Surrogate-model predictions

surrogate HSE predicts that an iron substitutional on hafnium paired with a potassium substitutional on hafnium in monoclinic HfO2 [P2_1/c, No. 14] has an association energy for (Fe_Hf–K_Hf)′′′′′ formed from Fe_Hf′′ + K_Hf′′′ (> 0 is attractive) of -0.98 eV.